Estimates from a network trained on simulations for possibly hypothetical materials (not first-principles results).

ML-r2SCAN+U run on CaMnNiO4 [#2] finished: mean electron effective mass = 2.23 electron masses
ML-r2SCAN+rVV10 run on Cd2Si2AsP3 [#5] finished: mean electron effective mass = 0.33 electron masses
ML-DFT (r2SCAN) run on CoAsF6 [#206] finished: mean electron effective mass = 5.9 electron masses
ML-r2SCAN+rVV10 run on CrPS4 [#143] finished: mean electron effective mass = 2.72 electron masses
ML-r2SCAN+rVV10 run on Ge4SiSe6 [#9] finished: mean electron effective mass = 0.81 electron masses
ML-DFT (r2SCAN) run on Yb3Sc2F15 [#62] finished: mean electron effective mass = 48 electron masses
ML-DFT (r2SCAN) run on KNa8Ga3P6 [#62] finished: mean electron effective mass = 0.46 electron masses
ML-r2SCAN+rVV10 run on Cs2MgZrS4 [#70] finished: mean electron effective mass = 1.45 electron masses
ML-r2SCAN+U run on K4Rb2Mn3F15 [C2/c] finished: mean electron effective mass = 19.6 electron masses
ML-r2SCAN+rVV10 run on K7NaPd4S8 [#49] finished: mean electron effective mass = 1.22 electron masses
ML-r2SCAN+rVV10 run on RbK2BiSe3 [#198] finished: mean electron effective mass = 2.9 electron masses
ML-DFT (r2SCAN) run on KMoO2F3 [#74] finished: mean electron effective mass = 4.7 electron masses
ML-DFT (r2SCAN) run on BaAgP [#11] finished: mean electron effective mass = 0.43 electron masses
ML-DFT (r2SCAN) run on LaGeO2P [#4] finished: mean electron effective mass = 0.82 electron masses
ML-r2SCAN+U run on PbFe2(V2O7)2 [#2] finished: mean electron effective mass = 17.5 electron masses
ML-DFT (r2SCAN) run on Be3PN [#127] finished: mean electron effective mass = 0.32 electron masses
ML-r2SCAN+U run on Mg10Ni5Sc4O21 [#12] finished: mean electron effective mass = 6.8 electron masses
ML-r2SCAN+rVV10 run on Tl4CuRe2HgCl16 [P-1] finished: mean electron effective mass = 9.7 electron masses
ML-r2SCAN+U+rVV10 run on Tl2MnI3Cl [#40] finished: mean electron effective mass = 0.65 electron masses
ML-r2SCAN+rVV10 run on C31H34Co3O6P3 [#1] finished: mean electron effective mass = 15.9 electron masses
ML-HSE06 with spin-orbit coupling where it matters run on C7H8N4S [#4] finished: mean electron effective mass = 4.6 electron masses
ML-r2SCAN+U run on Sr2YMnO5 [Cmcm] finished: mean electron effective mass = 2.24 electron masses
ML-DFT (r2SCAN) run on AlW4O8 [F-43m] finished: mean electron effective mass = 10.3 electron masses
ML-DFT (r2SCAN) run on Al3Fe2HS2F13 [#7] finished: mean electron effective mass = 20.1 electron masses